Values estimated by a neural network for possibly hypothetical materials (not first-principles results)

melt-quenched amorphous Si₀.₈₃Mg₀.₁₂Y₀.₀₅O₁.₈₅₅ by an ML model of a learned potential -> density 2.39 g/cm³